A fitted model's guesses for real and hypothetical materials (not simulated directly):

crystal & space group & case & functional & remark & result \\
\hline
Hf(101̄1) [P6₃/mmc] on top of Ba₂ZnN₂(001) [I4/mmm] & - & - & ML-r2SCAN+rVV10 & this method failed a lab check & work of separation 2.2 J/m² \\
LaAlO₃(112̄0) [R3̄c] with a Zr₉S₂(110) [I4₁/amd] overlayer & - & - & ML-r2SCAN+rVV10 with HSE06 band edges & this method failed a lab check & electron barrier 0.9 eV \\
GaAlN (Ga content 25%)/In₀.₁₂₅Al₀.₇₅Ga₀.₁₂₅N on a (0001) AlN substrate & - & - & ML-HSE06+SOC & this method failed a lab check & electron barrier from the first layer into the second -0.5 eV \\
ZnCdSe (Zn content 87.5%)/CdMgS (Cd content 62.5%) on a (001) GaAs substrate & - & - & ML-HSE06+SOC & this method failed a lab check & electron barrier from the first layer into the second -0.2 eV \\
bismuth aluminum titanium oxide (Bi₇AlTi₁₆O₄₄) & P1 & - & ML-DFT-r2SCAN & - & mean lattice thermal conductivity with one isotope of each element at 300 K by the Boltzmann equation in r2SCAN 1.9 W/(m K) \\
Zr₆BCN & C2/m & - & ML-r2SCAN+rVV10 & - & shear modulus 70 GPa \\
radium manganese oxide (Ra₆Mn₅O₁₅) & R32 & temp. 300 K & ML-r2SCAN+U & - & isotopically pure lattice thermal conductivity 2.0 W/(m K) \\
barium copper oxide (Ba₃Cu₂O₅) & Immm & (114) facet, from the bulk band edges & ML-DFT-r2SCAN & - & ionization potential 3.6 eV \\
Pb(001) on YPO4(100) (zircon structure) & - & - & ML-r2SCAN+rVV10 with HSE06 band edges & - & electron barrier 3.3 eV \\
magnesium selenide (MgSe) & P6₃mc & Se-site Br (Br_Se) & ML-DD-RSH-CAM & further charges may be stable & transition level above valence band (+1/0) 4.4 eV \\
BaTi6O12 & I4/m & - & ML-r2SCAN+U & - & bulk modulus 156 GPa \\
europium lead oxide (EuPbO₄) & I4₁/amd & - & ML-r2SCAN+U & - & shear modulus 38 GPa \\
Th₈GeSi₇ & Cm & (010) facet & ML-DFT-r2SCAN & - & adsorption energy of CO by r2SCAN -2.0 eV \\
Si₀.₇₄Al₀.₂₆OxNy glass (N/(N+O) = 0.48) & - & - & ML-r2SCAN+rVV10 & a learned potential made the glass & density 2.8 g/cm³ \\
a-B₂Si₂O₇ gate dielectric on Ge & - & - & ML-r2SCAN with hybrid band edges & a learned potential made the glass; this method failed a lab check & electron barrier 4.8 eV \\
CaPt₂In₃ intermetallic & Pn3̄m & - & ML-DFT-r2SCAN & - & plasma frequency 4.4 eV \\
titanium tin carbide (Ti₄SnC₃) & P6₃/mmc & (0001) facet & ML-r2SCAN+rVV10 & - & surface energy 2.1 J/m² \\
BaTiSi₃O₉(112̄0) [P6̄c2]/SrSe(100) [Fm3̄m] interface & - & - & ML-r2SCAN+rVV10 with HSE06 band edges & - & valence offset (film less substrate) -3.1 eV \\
bismuth cadmium oxide (Bi₂CdO₄) & I4/mmm & - & ML-DFT-r2SCAN & - & bulk modulus 92 GPa \\
AlGeAsO₆ & P1 & - & ML-DFT-r2SCAN & - & bulk modulus 128 GPa \\
AcZrNbO6 & P1 & - & ML-DFT-r2SCAN & - & static permittivity 20 \\
Zn0.1875Cd0.8125Se/GaSb on GaSb(001) & - & - & ML-HSE06+SOC & this method failed a lab check & electron barrier from the first layer into the second 0.6 eV \\
amorphous As69Sr19La12 oxynitride with 5% N & - & - & ML-DFT-r2SCAN & a learned potential made the glass & formation energy -2.3 eV/atom \\
Ga2SiTe & I-42d & (110) surface & ML-r2SCAN+rVV10 & - & ionization potential 5.0 eV \\